formula & symmetry & system & theory & remark & result \\
\hline
Co$_{2}$YSiN & Cmcm & - & ML-HSE06 & - & estimated VBM–CBM gap 0.0 eV \\
ZnS0.375Te0.625/In0.0625Ga0.9375As0.875P0.125 on GaAs(110) & - & - & ML-HSE06 + SOC & this method failed a lab check & CBO (second layer − the first layer) -0.4 eV \\
Na0.5Ag0.5TaO3/Sr0.5Pb0.5TiO3 on SrTiO3(001) & - & - & an ML model of a dielectric-dependent hybrid + SOC & this method failed a lab check & VBO (first layer − the second layer) -0.7 eV \\
intermetallic LaY$_{2}$Co & Pnma & - & ML-PBEsol & - & room-temperature resistivity 214 μΩ·cm \\
nickel zirconium oxide Ni$_{2}$ZrO$_{4}$ & P1 & - & ML-r2SCAN+U & - & E$_{form}$ -2.3 eV per atom \\
tin copper sulfide SnCu$_{2}$S$_{4}$ & Fddd & Mg atom occupying a Cu lattice site & ML-r2SCAN+rVV10 with HSE06 band edges & further charges may be stable & (+1/0) CTL above the VBM 1.1 eV \\
Te$_{71}$Sr$_{20}$Bi$_{9}$ glass & - & - & ML-r2SCAN+rVV10 & a learned potential made the glass & density ρ 5.6 g/cm^3 \\
Si$_{68}$S$_{32}$ glass & - & - & an ML model of a learned potential & - & density ρ 2.6 g/cm^3 \\